Machine-learning estimates

BrClH12O3Sn5 in No. 2 / ML-r2SCAN+rVV10 / hole mass 2.39 mₑ
RaSrY4Co2O10 in Cm / ML-r2SCAN+U / hole mass 10.5 mₑ
Ba3PrAlP8 in Pnma / ML-HSE06 with spin-orbit coupling where it matters, averaged at 300 K, over all directions / average effective mass of holes with the HSE06 hybrid functional 1.02 mₑ
potassium hexabromoplatinate(IV) (K2PtBr6) in No. 225 / ML-r2SCAN+rVV10 / hole mass 1.73 mₑ
Ca3O3S4V2 in No. 173 / ML-r2SCAN / hole mass 3.12 mₑ
C10H10N2S6 in P-1, carriers: holes / ML-HSE06 with spin-orbit coupling where it matters, averaged at 300 K / average effective mass of holes with the HSE06 hybrid functional 3.3 mₑ
Na2TlNbS4 in Fmm2 / ML-r2SCAN+rVV10 / hole mass 1.05 mₑ
neodymium carbodiimide (Nd2(CN2)3) in No. 12 / ML-r2SCAN / hole mass 1.56 mₑ
RaAl2Te2S2 in Cccm / ML-r2SCAN+rVV10 / hole mass 0.88 mₑ
AgW2SbO8 in I-4 / ML-r2SCAN / hole mass 3.4 mₑ
Li2SrSiTe4 in Pnma / ML-r2SCAN+rVV10 / hole mass 0.66 mₑ
NH4Mg(HSO4)(SO4)·2H2O in No. 2 / ML-r2SCAN+rVV10 / hole mass 18.8 mₑ
Ba4GeTe2 in No. 55 / ML-r2SCAN+rVV10 / hole mass 1.44 mₑ
CoNbO6Sr2 in No. 139 / ML-r2SCAN+U / hole mass 1.58 mₑ
BeSiO3 in P3m1 / ML-r2SCAN / hole mass 2.30 mₑ
Cr2F13Mn2NiY in No. 6 / ML-r2SCAN+U / hole mass 15.7 mₑ
Dy(BrO3)3·2H2O in No. 2 / ML-r2SCAN+rVV10 / hole mass 8.5 mₑ
La2O6VZn in No. 99 / ML-r2SCAN+U / hole mass 9.9 mₑ
La23FeO32 in P-1 / ML-r2SCAN+U / hole mass 17.1 mₑ
LaY2V3Mo3O18 in C2/m / ML-r2SCAN+U / hole mass 3.9 mₑ
HfO6Te2 in No. 4 / ML-r2SCAN+rVV10 / hole mass 3.5 mₑ
Cs6O24Pu6RbTi in No. 81 / ML-r2SCAN / hole mass 8.6 mₑ
GdB(CI)6·4H2O in No. 63 / ML-r2SCAN+rVV10 / hole mass 1.59 mₑ
CO4SeSr in No. 139 / ML-r2SCAN+rVV10 / hole mass 2.46 mₑ
RbIBr4 in C2/c / ML-r2SCAN+rVV10 / hole mass 4.6 mₑ
K5FeAuO2 in P21 / ML-r2SCAN+rVV10 / hole mass 17.1 mₑ
C15H14BrNO2 in No. 2 / ML-r2SCAN+rVV10 / hole mass 8.7 mₑ
AlMn2O4 in No. 62 / ML-r2SCAN+U / hole mass 3.6 mₑ
O6SnSr4 in No. 64 / ML-r2SCAN / hole mass 3.7 mₑ
Ge7Hg2Li14Mg10Se33 in No. 121 / ML-r2SCAN / hole mass 2.19 mₑ
Os2SnTe3 in No. 7 / ML-r2SCAN+rVV10 / hole mass 0.60 mₑ
Sr(OH)2 in Pc / ML-r2SCAN / hole mass 3.8 mₑ